ML estimates for materials that may not exist (not calculations).

We ran ML-r2SCAN on the (112) surface plane of IrTiGe in #62 and found that its surface energy is 1.8 J/m2.
We ran ML-r2SCAN+rVV10 on the (010) surface of HgInBiTe in Cmmm and found that its surface energy is 0.3 J/m2.
We ran ML-r2SCAN on the (202̄3) surface plane of GaCaGe in #194 and found that its surface energy is 0.8 J/m2.
We ran ML-r2SCAN on the (100) surface plane of Co₂YLa₃ in #12 and found that its surface energy is 0.6 J/m2.
When the (101̄0) surface plane of Pt₆SrB₄ in #164 is calculated with ML-r2SCAN, the surface energy is 1.2 J/m2.
We ran ML-r2SCAN on the (110) surface plane of Sc₂PdO₄ in #64 and found that its surface energy is 1.2 J/m2.
When the (011̄8) surface plane of La₃InN₄ in #166 is calculated with ML-r2SCAN, the surface energy is 0.7 J/m2.
When the (001) surface of KSH in P21/m is calculated with ML-r2SCAN, the surface energy is 0.1 J/m2.
When the (101) surface plane of Mg₃Sb₂ in #137 is calculated with ML-r2SCAN+rVV10, the surface energy is 0.6 J/m2.
We ran ML-r2SCAN on the (113) surface of CrVPd6 in P4/mmm and found that its surface energy is 1.8 J/m2.
We ran ML-r2SCAN on the (010) surface plane of Mn₃PdCs₁₂F₂₈ in #71 and found that its surface energy is 0.2 J/m2.
When the (301) surface plane of TiPbO₄ in #141 is calculated with ML-r2SCAN, the surface energy is 0.8 J/m2.